# Estimates from a network trained on simulations (not first-principles results)

Cu₂P₂O₇ (space group Fdd2) by ML-HSE06 → low-frequency dielectric constant 7.6
In2PdS4 (space group C2/m) by ML-r2SCAN → electronic contribution to the dielectric constant from r2SCAN 9.7
(111) GeAs₂O₇ surface (space group Pnn2) by ML-r2SCAN+rVV10 → specific surface energy 1.05 J/m^2
GaSeCl (space group Pnnm) by ML-HSE06 → estimated bandgap 3.77 eV
SnCuSb₂ (space group I-42d) by ML-r2SCAN+rVV10 → formation energy 0.08 eV/atom
(110) Mo₂Bi₂O₇ surface (space group Fd-3m) by ML-r2SCAN → specific surface energy 0.69 J/m^2
AlHg₂CuTe₄ (space group I-4), Al-on-Cu antisite defect (Al_Cu) by ML-r2SCAN+rVV10 with HSE06 band edges (remark: further charges may be stable) → charge-state transition level (+1/0) referenced to the VBM 0.97 eV
1L ZrS₃ contacted by Mg(10-10) by ML-r2SCAN+rVV10 → work of separation without relaxation 2.45 J/m^2